At the ML-r2SCAN meta-GGA level, Pd6GeBi2 (Immm) shows a permittivity at 633 nm (ε1) of -7. At the ML-r2SCAN meta-GGA level, TaTiVFe16Ir3 (Cmc21) shows a permittivity at 633 nm (ε1) of 0. At the ML-r2SCAN meta-GGA level, Ti3GeIr2In3 (P-62m) shows a permittivity at 633 nm (ε1) of 3. At the ML-r2SCAN meta-GGA level, Nb30Ni2Mo15Rh3 (P-6m2) shows a permittivity at 633 nm (ε1) of -5. At the ML-r2SCAN meta-GGA level, ZrPd4Rh3 (I4/mmm) shows a permittivity at 633 nm (ε1) of -9. At the ML-r2SCAN meta-GGA level, ZrMoCSb (P-3m1) shows a permittivity at 633 nm (ε1) of -2. At the ML-r2SCAN meta-GGA level, Ti3TaPt (C2/m) shows a permittivity at 633 nm (ε1) of -5. At the ML-r2SCAN meta-GGA level, Sc4NiIr (C2/c) shows a permittivity at 633 nm (ε1) of 1. According to ML-r2SCAN meta-GGA, Al4Ga4Sn (I4/mmm) has a permittivity at 633 nm (ε1) of -51. At the ML-r2SCAN meta-GGA level, SrRh2IrGa4 (R-3m) shows a permittivity at 633 nm (ε1) of 1. At the ML-r2SCAN meta-GGA level, LaCaAl2Si2 (P4mm) shows a permittivity at 633 nm (ε1) of 3. At the ML-r2SCAN meta-GGA level, Sr3Zn3In2Sb6Pt (I-43m) shows a permittivity at 633 nm (ε1) of 14. According to ML-r2SCAN meta-GGA, ONiZn3 (Imma) has a permittivity at 633 nm (ε1) of 3. According to ML-r2SCAN meta-GGA, Ba3Al4P2Pd5 (C2/c) has a permittivity at 633 nm (ε1) of 0. At the ML-r2SCAN meta-GGA level, MgTi2ZrN4 (Imma) shows a permittivity at 633 nm (ε1) of 0. At the ML-r2SCAN meta-GGA level, Y4Ga5Cu3Sn5 (P-4) shows a permittivity at 633 nm (ε1) of -3.